Within ML-r2SCAN+rVV10, a holmium monosulfide (100) (Fm-3m)/PtCoO2 (01-12) (R-3m) stack, fit 4 (remark: this method failed a lab check) is found to have a work of separation of 2.51 J/m².

Within ML-r2SCAN+rVV10, a dimolybdenum nitride (101) (I4_1/amd)/Ca2ZnN2 (001) (I4/mmm) stack (remark: this method failed a lab check) is found to have a work of separation of 2.72 J/m².

Within ML-r2SCAN+rVV10, a NdCd (100) (Pm-3m)/magnesium metavanadate (201) (C2/m) stack (remark: this method failed a lab check) is found to have a work of separation of 3.74 J/m².

Within ML-r2SCAN+rVV10, C2/c GdNbO4(010) on I-4 Ni3P(110) (remark: this method failed a lab check) is found to have a work of separation of 1.03 J/m².

a Gd2BiO2 (103) (I4/mmm)/potassium bromide (100) (Fm-3m) stack was studied in ML-r2SCAN+rVV10 (remark: this method failed a lab check), where its work of separation equals 0.45 J/m².

a potassium hexachlorostannate (110) (Fm-3m)/zinc indium selenide (001) (I-4) stack, fit 2 was studied in ML-r2SCAN+rVV10 (remark: this method failed a lab check), where its work of separation equals 0.30 J/m².

Within ML-r2SCAN+rVV10, C2/m CuAl(11-2) on Fm-3m TaN(100), fit 2 (remark: this method failed a lab check) is found to have a work of separation of 2.05 J/m².

Within ML-r2SCAN+rVV10, a LaCuO2 (01-12) (R-3m)/zinc orthostannate (001) (Imma) [spinel (100)] stack (remark: this method failed a lab check) is found to have a work of separation of 1.38 J/m².

Within ML-r2SCAN+rVV10, a nickel monoaluminide (110) (Pm-3m)/vanadium (100) (Im-3m) stack (remark: this method failed a lab check) is found to have a work of separation of 3.72 J/m².

Within ML-r2SCAN+rVV10, a boron nitride (110) (F-43m)/dysprosium chloride (001) (Cmcm) stack (remark: this method failed a lab check) is found to have a work of separation of 0.16 J/m².

Within ML-r2SCAN+rVV10, an YMg (100) (Pm-3m)/GST124 (0001) (R-3m) stack (remark: this method failed a lab check) is found to have a work of separation of 2.66 J/m².

an indium niobate (110) (P2/c)/thallium fluoroberyllate (100) (Pnma) stack was studied in ML-r2SCAN+rVV10 (remark: this method failed a lab check), where its work of separation equals 0.75 J/m².

Within ML-r2SCAN+rVV10, Cmcm TiSi2(010) on I4/mmm Sr3Ti2O7(001) (remark: this method failed a lab check) is found to have a work of separation of 1.39 J/m².

an alumina (100) (C2/m)/titanium diselenide (0001) (P-3m1) stack was studied in ML-r2SCAN+rVV10 (remark: this method failed a lab check), where its work of separation equals 0.33 J/m².

Within ML-r2SCAN+rVV10, a dinickel boride (211) (I4/mcm)/tin dioxide (100) (P4_2/mnm) stack (remark: this method failed a lab check) is found to have a work of separation of 2.02 J/m².

a tantalum hemicarbide (01-11) (P-3m1)/magnesium fluoride (101) (P4_2/mnm) stack was studied in ML-r2SCAN+rVV10 (remark: this method failed a lab check), where its work of separation equals 0.90 J/m².

a Gd2BiO2 (101) (I4/mmm)/zinc germanium nitride (010) (Pna2_1) stack was studied in ML-r2SCAN+rVV10 (remark: this method failed a lab check), where its work of separation equals 1.59 J/m².

Within ML-r2SCAN+rVV10, a titanium nitride (100) (Fm-3m)/gadolinium oxide (110) (Ia-3) stack (remark: this method failed a lab check) is found to have a work of separation of 1.14 J/m².

a niobium-germanium (100) (Pm-3n)/BaPd (111) (Cmcm) stack was studied in ML-r2SCAN+rVV10 (remark: this method failed a lab check), where its work of separation equals 2.07 J/m².

a TiAlN2 (001) (P4/mmm) [rock salt (100)]/pentamolybdenum trisilicide (101) (I4/mcm) stack was studied in ML-r2SCAN+rVV10 (remark: this method failed a lab check), where its work of separation equals 3.24 J/m².

a germanium selenide (100) (Pnma)/bismuth oxybromide (001) (P4/nmm) stack was studied in ML-r2SCAN+rVV10 (remark: this method failed a lab check), where its work of separation equals 0.26 J/m².

Within ML-r2SCAN+rVV10, a Ti3AlC (100) (Pm-3m)/scandium monosilicide (010) (Cmcm) stack, fit 3 (remark: this method failed a lab check) is found to have a work of separation of 2.49 J/m².

a niobium diselenide (0001) (P6_3/mmc)/KHoS2 (10-14) (R-3m) stack was studied in ML-r2SCAN+rVV10 (remark: this method failed a lab check), where its work of separation equals 0.40 J/m².

a magnesium fluoride (100) (P4_2/mnm)/copper (111) (Fm-3m) stack, fit 3 was studied in ML-r2SCAN+rVV10 (remark: this method failed a lab check), where its work of separation equals 0.59 J/m².

Within ML-r2SCAN+rVV10, a VNi3 (101) (I4/mmm)/ruthenium (0001) (P6_3/mmc) stack (remark: this method failed a lab check) is found to have a work of separation of 5.40 J/m².

Within ML-r2SCAN+rVV10, Pnma NdScO3(001) on Fm-3m KH(110) (remark: this method failed a lab check) is found to have a work of separation of 1.11 J/m².

a bismuth niobate (100) (Pnna)/BaAgP (10-10) (P6_3/mmc) stack was studied in ML-r2SCAN+rVV10 (remark: this method failed a lab check), where its work of separation equals 0.82 J/m².

Within ML-r2SCAN+rVV10, Fm-3m MgSe(100) on P63/mmc MoSe2(0001) (remark: this method failed a lab check) is found to have a work of separation of 0.33 J/m².

Within ML-r2SCAN+rVV10, P-3m1 Tm2O2S(0001) on Fm-3m ZrO2(110) (remark: this method failed a lab check) is found to have a work of separation of 2.09 J/m².

a zirconium nitride (100) (Fm-3m)/copper indium diselenide (110) (I-42d) stack was studied in ML-r2SCAN+rVV10 (remark: this method failed a lab check), where its work of separation equals 1.32 J/m².

Within ML-r2SCAN+rVV10, a sodium chloride (110) (Fm-3m)/barium ditelluride (101) (I4/mcm) stack (remark: this method failed a lab check) is found to have a work of separation of 0.50 J/m².

a CoSn (0001) (P6/mmm)/mercuric fluoride (110) (Fm-3m) stack was studied in ML-r2SCAN+rVV10 (remark: this method failed a lab check), where its work of separation equals 2.55 J/m².